# Machine-learning estimates for materials that may not exist (not simulated directly)

We ran an ML model of a dielectric-dependent hybrid + SOC on the YGa₀.₇₅Lu₀.₂₅O₃/BaTi₀.₇₅Ge₀.₂₅O₃ interface on BiYO₃(001) (remark: this method failed a lab check) and found that its hole barrier from the first layer into the second is -0.15 eV.